Surrogate-model predictions for real and hypothetical materials (not first-principles results).

formula  space group  method  estimated band gap [eV]
Na3GdI2Cl4  P21/c  ML-HSE06  4.42